Estimates, from a fitted model

Chapter 3 focuses on NaTaZn4O7, with an ML-estimated band gap of 2.30 eV.
Sb6Te10Si (ML-estimated band-gap energy: 0.01 eV)
Recall: the ML-estimated band gap of CuAsS0.21Se1.79 is 1.5 eV.
The room-temperature ML-estimated band-gap energy of Nd9.8La0.2Se14O is 2.0 eV.
At ambient conditions the ML-estimated energy gap of K0.9Cs0.1Nb3O8 is 3.65 electron-volts.
material=Si0.71Sn0.29, property=ML-estimated band gap E_g, value=0.77 electron volts
We take the ML-estimated energy gap of Ge3Lu0.5Bi2.5O10.5 to be 3.7 eV.
Room-temperature ML-estimated energy gap of KV2BiO6: 1.4 electron volts